Machine-learning estimates, not calculations

When Sr(111)/monazite-structured LaPO₄(010) is calculated with ML-predicted r2SCAN+rVV10 (remark: this method failed a lab check: a work of adhesion's change between two substrates), the work of separation is 0.6 J m-2.
When Ni(111)/B-type pentoxide-structured Nb₂O₅(100) is calculated with ML-predicted r2SCAN+rVV10 (remark: this method failed a lab check: a work of adhesion's change between two substrates), the work of separation is 1.3 J m-2.
We ran ML-predicted r2SCAN+rVV10 on Nd₂O₂Se(011̄1) (P3̄m1) deposited on BaBr₂(101) (Pnma) and found that its work of separation is 0.5 J m-2.
When Pd₂B(101) (Pnnm) deposited on Pt₃Ge(112) (I4/mcm) is calculated with ML-predicted r2SCAN+rVV10, the work of separation is 3.3 J m-2.